# Learned estimates of DFT results for materials that may not exist

ML-r2SCAN run on Nb₂Co₂GeSb (No. 122) finished: E_coh with spin-orbit coupling = 5.1 eV atom⁻¹
ML-r2SCAN run on CrIrGe (No. 189) finished: imaginary dielectric function ε2 (interband only) at 2 eV = 19
ML-r2SCAN run on ScY₄Ag₅ (No. 123) finished: lowest bare plasma energy over all polarisations = 4.2 eV
ML-r2SCAN run on Ca₂OsO₃ (No. 71) finished: saturation magnetisation μ_0M_s = 0.00 T